| Formula | Theory | Unrelaxed work of adhesion [J/m2] |
|---|---|---|
| TiN (100)–monolayer WSSe (S side down) interface | ML-r2SCAN+rVV10 | 0.69 |
| Tl (0001)–monolayer PtSe2 interface | ML-r2SCAN+rVV10 | 0.59 |
| TiC (100)–monolayer PtS2 interface | ML-r2SCAN+rVV10 | 0.69 |
| Hf (10-10)–monolayer InSe interface | ML-r2SCAN+rVV10 | 5.03 |
| NbS2–monolayer MoSSe (Se side down) interface | ML-r2SCAN+rVV10 | 0.36 |
| NbN (100)–monolayer GaTe interface | ML-r2SCAN+rVV10 | 0.86 |
| Rh (111)–monolayer Bi2Te3 interface | ML-r2SCAN+rVV10 | 1.89 |
| PdBi2–monolayer WSSe (Se side down) interface | ML-r2SCAN+rVV10 | 0.33 |
| TiSe2–monolayer ZrSe2 interface | ML-r2SCAN+rVV10 | 0.25 |
| monolayer TiS3 on In(101) | ML-r2SCAN+rVV10 | 0.51 |
| TiSe2–monolayer SnO interface | ML-r2SCAN+rVV10 | 0.24 |
| monolayer arsenene on NbC(100) | ML-r2SCAN+rVV10 | 0.82 |
| Bi (0001)–monolayer phosphorene interface | ML-r2SCAN+rVV10 | 0.36 |
| RhTe2–monolayer SnO interface | ML-r2SCAN+rVV10 | 0.33 |
| Al (110)–monolayer SnO interface | ML-r2SCAN+rVV10 | 0.63 |
| Al (100)–monolayer BiOCl interface | ML-r2SCAN+rVV10 | 0.23 |
| Os (0001)–monolayer GaTe interface | ML-r2SCAN+rVV10 | 1.24 |
| graphite–monolayer GeS interface | ML-r2SCAN+rVV10 | 0.33 |
| monolayer PbI2 on Cr(110) | ML-r2SCAN+rVV10 | 2.32 |
| monolayer PbI2 on NbN(100) | ML-r2SCAN+rVV10 | 1.02 |
| Mg (0001)–monolayer HfS2 interface | ML-r2SCAN+rVV10 | 0.72 |
| Ir (111)–monolayer MoSSe (Se side down) interface | ML-r2SCAN+rVV10 | 1.17 |
| ZrSiS–monolayer h-BN interface | ML-r2SCAN+rVV10 | 0.28 |
| NiSi2 (110)–monolayer α-In2Se3 (octahedral In down) interface | ML-r2SCAN+rVV10 | 0.71 |